# Values estimated by a neural network for materials that may not exist

crystal	space group	case	method	remark	result
TiGa2SiIr2Au2	R-3m	-	ML-r2SCAN	-	bulk modulus 169 GPa
WMg₃SrO₃F₈	P1̄, #2	-	ML-r2SCAN	-	total (electronic + ionic) dielectric constant 8.4
lanthanum monosulfide (100)/calcium carbonate (101̄1) interface	-	-	ML-r2SCAN+rVV10 with HSE06 band edges	this method failed a lab check	E_c − E_F at the interface 1.42 eV
BiErBa₂O₆	C2/m, #12	erbium-site zirconium	an ML model of the study of a defect (r2SCAN, against HSE06's band edges)	further charges may be stable	defect formation energy E_f (E_F at midgap, most favorable chemical potentials) -0.41 eV